ML estimates for possibly hypothetical materials (not first-principles results)

CoSn<sub>2</sub>/Si(001), with segregated F | ML-r²SCAN | interfacial energy -0.20 J/m^2
Ba3Th2SnO8 (P4/mmm) | ML-r²SCAN | G 42.0 GPa
Tb<sub>2</sub>Li<sub>2</sub>Pb (#127), Pb_Li + Li_Pb antisite pair, charge: 0 | ML-r²SCAN | energy cost of swapping two nearby atoms 1.30 eV
amorphous silicon tantalum zirconium oxynitride (Ta/(Si+Ta+Zr) = 0.05, Zr/(Si+Ta+Zr) = 0.02, N/(N+O) = 0.22) | ML-r²SCAN (remark: a learned potential made the glass) | estimated energy gap including band tails 2.89 eV
a-Si<sub>0.57</sub>Sr<sub>0.3</sub>Ge<sub>0.11</sub>Sc<sub>0.02</sub>O<sub>1.69</sub> | ML-r2SCAN+rVV10 (remark: a learned potential made the glass) | ΔE<sub>form</sub> -2.98 eV/atom
SrF<sub>2</sub>(111)/CuZn(110) interface | ML-r2SCAN+rVV10 (remark: this method failed a lab check) | work of separation (WoS) 0.40 J/m^2
CeOs<sub>2</sub>B<sub>2</sub> (#70), boron vacancy hopping, path: the easiest | ML-r2SCAN on a learned potential's paths | activation energy for migration 3.23 eV
Li<sub>5</sub>InS<sub>4</sub> (#59), (001) slab, from the bulk band edges | ML-HSE06 | valence band maximum below the vacuum level 5.90 eV
β-Al<sub>0.5</sub>In<sub>0.5</sub>GaO<sub>3</sub>–β-(Al<sub>0.75</sub>In<sub>0.25</sub>)<sub>2</sub>O<sub>3</sub> heterointerface on β-Al<sub>0.25</sub>In<sub>0.5</sub>Ga<sub>1.25</sub>O<sub>3</sub>(010) | an ML model of a dielectric-dependent hybrid+SOC (remark: this method failed a lab check) | barrier height for holes going from the first layer to the second layer 0.41 eV
Zn2ScO3F (P4/nmm), (001) surface, from the bulk band edges | ML-HSE06 | valence band maximum below the vacuum level 7.69 eV
Sn<sub>3</sub>Ir<sub>2</sub>Se<sub>3</sub> (#148) | ML-r²SCAN | effective hole mass 0.184 m₀
AuInMoS<sub>4</sub> (#1), (101) slab, from the bulk band edges | ML-r2SCAN+rVV10 | valence band maximum below the vacuum level 5.63 eV
Hg<sub>0.5625</sub>Zn<sub>0.1875</sub>Cd<sub>0.25</sub>Te–Hg<sub>0.5</sub>Zn<sub>0.25</sub>Mg<sub>0.25</sub>Te heterointerface on Zn<sub>0.0625</sub>Mg<sub>0.9375</sub>Te(001) | ML-HSE06+SOC (remark: this method failed a lab check) | barrier height for holes going from the first layer to the second layer 0.18 eV
BL Sb<sub>4</sub>Te<sub>3</sub>S<sub>3</sub> | ML-r2SCAN+rVV10 (remark: this method failed a lab check) | interlayer separation energy 0.301 J/m^2
NiAu<sub>2</sub>Si<sub>3</sub> (#19) | ML-r²SCAN | incompressibility 134 GPa
interface between crystalline ZrN and a-SiO<sub>2</sub> | ML-r²SCAN (remark: a learned potential made the glass; this method failed a lab check) | effective work function of the metal on the dielectric 3.12 eV
CaSnTeO<sub>6</sub> (#163), (10-12) slab, from the bulk band edges | ML-r²SCAN | valence band maximum below the vacuum level 7.93 eV
YOF(0001)/Fe(110) interface | ML-r2SCAN+rVV10 with HSE06 band edges | n-SBH 2.73 eV
amorphous Ta72Si23Cr5 oxide | ML-r2SCAN+rVV10 (remark: a learned potential made the glass) | ΔE<sub>form</sub> -2.99 eV/atom
amorphous Al69Hf31 oxide | ML-r2SCAN+rVV10 (remark: a learned potential made the glass) | density ρ 5.60 g cm⁻³
a-Ti<sub>0.9</sub>Al<sub>0.1</sub>O<sub>1.42</sub>N<sub>0.35</sub>/Ge insulator-semiconductor interface | ML-r2SCAN with hybrid band edges (remark: a learned potential made the glass; this method failed a lab check) | electron tunneling barrier 0.86 eV
HfOsP (#189), Os_Hf + Hf_Os antisite pair, charge: 0 | ML-r²SCAN | energy cost of swapping two nearby atoms 2.96 eV
CrSb(10-10) covered by IrSi(101), coincidence cell 2 | ML-r2SCAN+rVV10 (remark: this method failed a lab check) | work of interfacial separation 2.10 J/m^2
NaZnSb (P-1) | ML-r²SCAN (remark: without LO-TO splitting) | highest phonon wavenumber at q = 0 (without LO–TO splitting) 203 cm^-1